Within ML-r²SCAN, orthorhombic NaBiCdO4 (Imma) is found to have an electron effective mass along [001] of 0.33 m_0. Within ML-r²SCAN, tetragonal BaSm2In2O7 (P42/mnm) is found to have an electron effective mass along [001] of 0.41 m_0. Within ML-r²SCAN+rVV10, trigonal TlAgThCl6 (P-31c) is found to have an electron effective mass along [001] of 19.2 m_0. Within ML-r²SCAN+rVV10, orthorhombic antimony tritelluride (Sb2Te3) (Pnma) is found to have an electron effective mass along [001] of 0.55 m_0. monoclinic Ba3Pt4Ta4O21 (C2/c) was studied in ML-r²SCAN, where its electron effective mass along [001] equals 0.94 m_0. Within ML-r²SCAN+rVV10, trigonal Li2FBr (P3m1) is found to have an electron effective mass along [001] of 0.48 m_0. Within ML-r²SCAN, rhombohedral Rb2TiTeO6 (R3) is found to have an electron effective mass along [001] of 6.1 m_0. monoclinic PdHf11N16 (P2) was studied in ML-r²SCAN, where its electron effective mass along [001] equals 2.9 m_0.